Rough figures, taken from calculations and perturbed at random

approximate HSE06 gives Sr on the Hf sublattice immediately neighbouring the H interstitial in HfO2 (Pca21) (remark: the host may rearrange around Sr_Hf–H_i(+1)) an association energy for Sr_Hf(0) + H_i(+1) → Sr_Hf–H_i(+1) of 0.46 eV.